Properties predicted by machine learning for known or invented materials (not first-principles results).

Calculations on Sr2YCoO5 [No. 4] with ML-r²SCAN+U yield an energy of the next same-spin conduction band above the lowest conduction band of 0.01 eV. Calculations on Cs3PaU2O9 [No. 164] with ML-r²SCAN yield an energy of the next same-spin conduction band above the lowest conduction band of 0.00 eV. Calculations on RbZnNpS3 [Cmcm] with ML-r²SCAN+rVV10 yield an energy of the next same-spin conduction band above the lowest conduction band of 0.14 eV. Calculations on Rb3TiMnTeS6 [No. 1] with ML-r²SCAN yield an energy of the next same-spin conduction band above the lowest conduction band of 0.12 eV.